tetragonal ScCeGe (I4/mmm) | ML-r²SCAN+rVV10 | lowest plasma frequency: 1.23 eV
monoclinic La2Si2O7(001) grown on hexagonal MgTe(10-10) | ML-r²SCAN+rVV10 with HSE06 band edges | conduction offset (film less substrate): 1.03 eV